CsMg2F5 has an ML-estimated volume per atom V₀ of 15.3 Å³.
RuSe1.5S0.5 (Pa-3) has an ML-estimated optical refractive index of 3.8.
Ca5Ga4Bi5 has an ML-estimated Debye temperature Θ_D of 200 kelvins.
LaNi4.98Zr0.02 (P6/mmm) has an ML-estimated lattice parameter of 5.067 Å.
Ir0.67Se1.94S0.06 has an ML-estimated melting point of 1742 K.
BaIrAs3 has an ML-estimated bulk modulus of 80 GPa.
CrCO4 has an ML-estimated formation enthalpy of -1.88 eV/atom.
Rh2Se3 has an ML-estimated direct energy gap of 0.08 eV.